{"compound": "CaF2", "space_group": "Pa-3", "system": "(111) surface, from the bulk band edges", "method": "ML-HSE06", "ionization energy [eV]": 9.8}
{"compound": "Al0.375Ga0.625As0.25Sb0.75/Al0.25Ga0.75As0.125Sb0.875 on GaSb(001)", "method": "ML-HSE06 with spin–orbit coupling", "remark": "this method failed a lab check", "electron barrier from the first layer into the second [eV]": 0.0}
{"compound": "Cd1 Cs2 H1 Lu1 S4(101) surface", "space_group": "P-1", "system": "from the bulk band edges", "method": "ML-r²SCAN+rVV10", "ionization energy [eV]": 4.6}
{"compound": "F4 K1 Mg1 Rb1", "space_group": "I4mm", "method": "ML-r²SCAN", "mean electron effective mass [m_e]": 0.5}